A fitted model's guesses for materials that may not exist

Li3Cd28VSe32 (P-42m) / ML-r2SCAN+rVV10 / average electron effective mass: 0.4 m0
C12H14N6Ni (Pmm2, orthorhombic) / ML-HSE06 / predicted energy band gap: 3.3 eV